Estimates, from a fitted model

Columns: ML-estimated forbidden gap [eV]; ML-estimated Debye temperature [K]
Mn2FeW0.99Mo0.01O6 = 1.83 400
K0.3Li0.7B5PbO9 = 3.81 430
SrZnSnS4 = 2.86 260
Ag2Sr0.9Mn0.1SnS4 = 1.60 190
CaBe2Sb2 = 0.69 320
Rb3Bi2I6Cl3 = 2.03 120
Ca0.3Ba1.7As2O7 = 4.85 330
Mg0.92Zn0.08Rh2O4 = 2.20 450
ErAgSe4 = 1.28 200
Zn0.25Mg0.75S = 4.49 360
Si0.9Pr0.1O2 = 7.25 570
Tm(InS2)3 = 1.26 270
In0.89B0.11N = 1.24 410
Na9P0.5N0.5O3 [Pm-3m] = 2.00 400
CuGa2O4 = 2.66 520
MgCdBr4 = 4.76 160
K2Ce(AsSe4)2 = 1.49 170
Cs2Cu2S3O12 = 2.93 260
MgGeAs2 = 1.49 300
Cs2.4K0.6As = 0.84 120
RbAg4.95Na0.05Te3 = 0.69 130
Lu5InS9 = 2.47 250
MgGa2Te4 = 1.80 190
PrSbS2O = 1.39 250